# Surrogate-model predictions for real and hypothetical materials (not simulated directly)

When NaY₂Sb₃O₁₁ [Pn3̄] is calculated with ML-DFT (r2SCAN), the predicted dE_g^dir/d ln V is -7.9 eV.